Neural-network predictions for materials that may not exist.

| Crystal | Method | Remark | Density [g/cm³] |
|---|---|---|---|
| amorphous B63Ti21Si16 oxide | ML-r2SCAN+rVV10 | a learned potential made the glass | 2.32 |
| melt-quenched amorphous ZrTaFe (atomic ratio Zr:Ta:Fe = 64:19:17) | ML-r²SCAN | a learned potential made the glass | 8.42 |
| glassy Hf–Ti–Y–O (14.3 at.% Hf, 11.8 at.% Ti, 8.7 at.% Y and 65.2 at.% O) | ML-r2SCAN+rVV10 | a learned potential made the glass | 6.66 |
| glassy Ti–Ga–Si–O (21.2 at.% Ti, 12 at.% Ga, 2.1 at.% Si and 64.7 at.% O) | ML-r2SCAN+rVV10 | a learned potential made the glass | 4.16 |